Th2SnO2 (space group I4/mmm, tetragonal) by ML-GGA-PBEsol => estimated band gap 0.00 eV